| Compound | Functional | Remark | Electron barrier [eV] |
|---|---|---|---|
| gallium nitride (000-1) covered by diyttrium carbide | ML-r2SCAN with HSE06 band edges | this method failed a lab check | 0.37 |
| AlGaAs₂(110) covered by ScNiGa₂ | ML-r2SCAN with HSE06 band edges | this method failed a lab check | 0.71 |
| diamond(001) covered by nickel monosilicide | ML-r2SCAN with HSE06 band edges | this method failed a lab check | 4.64 |
| In₂AsP(001) covered by Mg₃La | ML-r2SCAN with HSE06 band edges | this method failed a lab check | -0.36 |
| Sc5Si3 on Si(111) | ML-r2SCAN with HSE06 band edges | this method failed a lab check | 0.21 |
| FeCo2Si on AlN(000-1) | ML-r2SCAN with HSE06 band edges | this method failed a lab check | 2.65 |
| ZrRh3 on SiGe(001) | ML-r2SCAN with HSE06 band edges | this method failed a lab check | 0.69 |
| Sb on AlGaN2(000-1) | ML-r2SCAN with HSE06 band edges | this method failed a lab check | 1.95 |
| c-BN(110) covered by HfZn₂ | ML-r2SCAN with HSE06 band edges | this method failed a lab check | 2.94 |
| 3C-SiC(110) covered by scandium diboride | ML-r2SCAN with HSE06 band edges | this method failed a lab check | 0.65 |
| cadmium sulfide (10-10) covered by ditungsten boride | ML-r2SCAN with HSE06 band edges | this method failed a lab check | 0.09 |
| gallium nitride (0001) covered by V₃Pd | ML-r2SCAN with HSE06 band edges | this method failed a lab check | 0.39 |
| PtGe2 on ZnO(000-1) | ML-r2SCAN with HSE06 band edges | this method failed a lab check | 0.24 |
| gallium arsenide (001) covered by Nb₂AlC | ML-r2SCAN with HSE06 band edges | this method failed a lab check | 0.42 |
| indium phosphide (001) covered by niobium trialuminide | ML-r2SCAN with HSE06 band edges | this method failed a lab check | 0.22 |
| germanium(110) covered by ZrBi | ML-r2SCAN with HSE06 band edges | this method failed a lab check | 0.46 |
| AlGaSb₂(110) covered by HfZn₂ | ML-r2SCAN with HSE06 band edges | this method failed a lab check | 0.37 |
| SiGe(110) covered by YNi₃ | ML-r2SCAN with HSE06 band edges | this method failed a lab check | 0.58 |
| NbN on Si(001), with segregated Au | ML-r2SCAN with HSE06 band edges | this method failed a lab check | 0.63 |
| AlGaN₂(000-1) covered by Nb₂AlC | ML-r2SCAN with HSE06 band edges | this method failed a lab check | 1.90 |
| 4H-SiC(000-1) covered by vanadium aluminum carbide | ML-r2SCAN with HSE06 band edges | this method failed a lab check | 0.69 |
| silicon(111) covered by ZrNi, with interfacial P | ML-r2SCAN with HSE06 band edges | this method failed a lab check | 0.37 |
| Ga₂AsSb(110) covered by PdSn₄ | ML-r2SCAN with HSE06 band edges | this method failed a lab check | 0.25 |
| MoP on GaN(10-10) | ML-r2SCAN with HSE06 band edges | this method failed a lab check | 0.65 |
| H-terminated diamond(001) covered by platinum monobismuthide | ML-r2SCAN with HSE06 band edges | this method failed a lab check | 4.88 |
| AlGaAs₂(001) covered by LaPd₅ | ML-r2SCAN with HSE06 band edges | this method failed a lab check | 0.99 |
| diamond(001) covered by YCu₅ | ML-r2SCAN with HSE06 band edges | this method failed a lab check | 4.31 |
| N-terminated diamond(001) covered by hafnium diboride | ML-r2SCAN with HSE06 band edges | this method failed a lab check | 3.46 |
| zinc oxide (000-1) covered by lutetium | ML-r2SCAN with HSE06 band edges | this method failed a lab check | -0.08 |
| Mo3Ga on F-terminated diamond(110) | ML-r2SCAN with HSE06 band edges | this method failed a lab check | 0.78 |
| zinc telluride (001) covered by Zr₃In | ML-r2SCAN with HSE06 band edges | this method failed a lab check | 1.12 |
| germanium(111) covered by rhodium monotelluride | ML-r2SCAN with HSE06 band edges | this method failed a lab check | 0.61 |